Estimates from a network trained on simulations for known or invented materials:

## Cu₂CdSiTe₂S₂ in #5, T = 300 K
ML-DFT-r2SCAN results
percentage contribution of four-phonon processes to the scattering of heat-carrying phonons: 14.0

## YGeF₇ in #14, T = 300 K
ML-DFT-r2SCAN results
percentage contribution of four-phonon processes to the scattering of heat-carrying phonons: 9.9

## Li₁₂InGa₃As₈ in #206, T = 300 K
ML-DFT-r2SCAN results
percentage contribution of four-phonon processes to the scattering of heat-carrying phonons: 8.0

## Co₃TaO₆ in #146, T = 300 K
ML-r2SCAN+U results
percentage contribution of four-phonon processes to the scattering of heat-carrying phonons: 4.07